ML estimates for materials that may not exist

ML-hybrid DFT (HSE06) run on Cu2GaS3 [Imm2] finished: predicted electronic band gap = 0.00 eV